Predictions of a model fitted to DFT for real and hypothetical materials (not simulated directly)

Compound & Method & Remark & n-type SBH [eV] \\
\hline
RhPb2/AlN (10-10) metal-semiconductor junction & ML-r2SCAN with HSE06 band edges & this method failed a lab check & 3.10 \\
YIr2/O-terminated diamond (110) metal-semiconductor junction & ML-r2SCAN with HSE06 band edges & this method failed a lab check & 3.66 \\
GdB2 on Ge(111) & ML-r2SCAN with HSE06 band edges & this method failed a lab check; 4f levels left out & 0.46 \\
AuCu3/Si (100) metal-semiconductor junction, with interfacial B & ML-r2SCAN with HSE06 band edges & this method failed a lab check & 0.67 \\
VNi3/diamond (111) metal-semiconductor junction & ML-r2SCAN with HSE06 band edges & this method failed a lab check & 4.21 \\
Mo3Ge/GaN (000-1) metal-semiconductor junction & ML-r2SCAN with HSE06 band edges & this method failed a lab check & 0.89 \\
CaAg/H-terminated diamond (110) metal-semiconductor junction & ML-r2SCAN with HSE06 band edges & this method failed a lab check & 3.93 \\
ScZn/AlN (0001) metal-semiconductor junction & ML-r2SCAN with HSE06 band edges & this method failed a lab check & 2.81 \\
Eu on 4H-SiC(000-1) & ML-r2SCAN with HSE06 band edges & this method failed a lab check & 2.41 \\
Zr2Rh/SiGe (110) metal-semiconductor junction & ML-r2SCAN with HSE06 band edges & this method failed a lab check & 0.58 \\
ScPd/ZnO (000-1) metal-semiconductor junction & ML-r2SCAN with HSE06 band edges & this method failed a lab check & -0.04 \\
CoSn2/GaP (110) metal-semiconductor junction & ML-r2SCAN with HSE06 band edges & this method failed a lab check & 1.30 \\